Estimated by a model fitted to DFT

1. polar orthorhombic hafnium oxide, migration of the Pd interstitial, 3+ charge state: ML-predicted r²SCAN migration barrier 2.6 eV
2. theta-alumina, N<sub>i</sub>-As<sub>O</sub> associate: ML-predicted HSE E<sub>bind</sub> for E<sub>F</sub> at the VBM (> 0 is attractive) -0.41 eV